Estimates for ideal, clean interfaces

| Compound | Method | Remark | Result |
|---|---|---|---|
| K2PtS2(011) (Immm) on a BiOF(001) (P4/nmm) substrate | ML-predicted r2SCAN+rVV10 | - | ideal work of separation (W_sep) 0.39 J/m2 |
| HfH2(101) (I4/mmm) on an YNi2(111) (Fd-3m) substrate | ML-predicted r2SCAN+rVV10 | - | ideal work of separation (W_sep) 2.46 J/m2 |
| Li(110) on top of YB-terminated aluminium diboride-structured YB2(11−21) | ML-predicted r2SCAN+rVV10 | this method has passed no lab check, and failed one on pairs that react | separation work 1.76 J/m2 |
| CuAu(101) on top of HfO2(001) (baddeleyite type) | ML-predicted r2SCAN+rVV10 | this method failed a lab check: a work of adhesion's change between two substrates | separation work 1.05 J/m2 |
| Fd-3m ZrMo2(111) on P63/mmc Ho(0001) | ML-predicted r2SCAN+rVV10 | - | ideal work of separation (W_sep) 3.72 J/m2 |
| NiSi2(110) (Fm-3m) on an YTaO4(001) (P2/c) substrate | ML-predicted r2SCAN+rVV10 | this method failed a lab check: work of separation | ideal work of separation (W_sep) 0.67 J/m2 |
| Immm Rb2PtS2(001) on P42/mnm SnO2(110) | ML-predicted r2SCAN+rVV10 | - | ideal work of separation (W_sep) 0.72 J/m2 |
| NbGa3(112) (I4/mmm) on a GeTe(11-20) (R3m) substrate | ML-predicted r2SCAN+rVV10 | this method failed a lab check: work of separation | ideal work of separation (W_sep) 1.06 J/m2 |
| TbMg(100) (Pm-3m) on a PbSb2O6(10-12) (P-31m) substrate | ML-predicted r2SCAN+rVV10 | this method failed a lab check: work of separation | ideal work of separation (W_sep) 4.33 J/m2 |
| Cr(110) on top of zircon-structured ScPO4(100) | ML-predicted r2SCAN+rVV10 | this method failed a lab check: a work of adhesion's change between two substrates | separation work 0.94 J/m2 |
| R-3m TlSbTe2(0001) on F-43m ZnTe(111)A | ML-predicted r2SCAN+rVV10 | - | ideal work of separation (W_sep) 0.3 J/m2 |
| IrSi(011) (Pnma) on a CaCN2(01-12) (R-3m) substrate | ML-predicted r2SCAN+rVV10 | this method failed a lab check: work of separation | ideal work of separation (W_sep) 1.46 J/m2 |
| Fm-3m Cu(100) on Pm-3m HfRu(100) | ML-predicted r2SCAN+rVV10 | - | ideal work of separation (W_sep) 3.64 J/m2 |
| NiSb2(010) (Pnnm) on a Sr2Sn(100) (Pnma) substrate | ML-predicted r2SCAN+rVV10 | this method failed a lab check: work of separation | ideal work of separation (W_sep) 1.51 J/m2 |
| P-3m1 TiSe2(0001) on P42/mnm MgF2(100) | ML-predicted r2SCAN+rVV10 | this method failed a lab check: work of separation | ideal work of separation (W_sep) 0.21 J/m2 |
| P63/mmc Re(0001) on P63mc PbI2(0001) [4H polytype] | ML-predicted r2SCAN+rVV10 | this method failed a lab check: work of separation | ideal work of separation (W_sep) 0.46 J/m2 |
| I41/a CaWO4(001) on Immm LiC(101) | ML-predicted r2SCAN+rVV10 | - | ideal work of separation (W_sep) 0.57 J/m2 |
| Pb(111) on top of TiO2(100) (rutile type) | ML-predicted r2SCAN+rVV10 | this method failed a lab check: a work of adhesion's change between two substrates | separation work 0.47 J/m2 |
| CuAl(11-2) (C2/m) on a Cr3Si(110) (Pm-3n) substrate | ML-predicted r2SCAN+rVV10 | - | ideal work of separation (W_sep) 4.77 J/m2 |
| C2/m Hf2Te(001) on I4/mmm BaO2(001) | ML-predicted r2SCAN+rVV10 | this method failed a lab check: work of separation | ideal work of separation (W_sep) 2.4 J/m2 |
| VIr3(111) (Pm-3m) on an Ag(100) (Fm-3m) substrate | ML-predicted r2SCAN+rVV10 | - | ideal work of separation (W_sep) 2.95 J/m2 |
| MoC(11-20) (P-6m2) on a Ca3BN3(110) (P4/mmm) substrate | ML-predicted r2SCAN+rVV10 | this method failed a lab check: work of separation | ideal work of separation (W_sep) 2 J/m2 |
| P-3m1 Ho2O2Se(01-11) on R-3m Bi2GeTe4(0001) | ML-predicted r2SCAN+rVV10 | - | ideal work of separation (W_sep) 0.29 J/m2 |
| Bi2Sn2O7(110) (Fd-3m) on a La2Hf2O7(110) (Fd-3m) substrate | ML-predicted r2SCAN+rVV10 | - | ideal work of separation (W_sep) 2.56 J/m2 |